Neural-network predictions for possibly hypothetical materials (not calculations):

formula, space group, theory, lowest plasma frequency [eV]
intermetallic Y2NiIrLi4, Amm2, ML-r2SCAN, 2.7
intermetallic Cu12Pt6Sn, R-3, ML-r2SCAN, 4.3
intermetallic TaBaAl6, P4/mmm, ML-r2SCAN, 2.6
intermetallic Y2HfMg6, P6/mmm, ML-r2SCAN, 3.1
AlCrFe2Mo5W3, P2/m, ML-r2SCAN, 2.1
BeV3Se6 (beryllium vanadium selenide), P6322, ML-r2SCAN, 0.4
La2BiS (lanthanum bismuth sulfide), P-3m1, ML-r2SCAN+rVV10, 1.6
GaTa3Al2, P-3m1, ML-r2SCAN, 3.2
CsNp2Cl8 (cesium neptunium chloride), P-1, ML-r2SCAN+U, 0.0
La3CuZn3Ge2, P-62m, ML-r2SCAN, 1.7
Ni2GaAl2, P3m1, ML-r2SCAN, 4.3
Ba2Zn3Sn5, Ibam, ML-r2SCAN, 1.7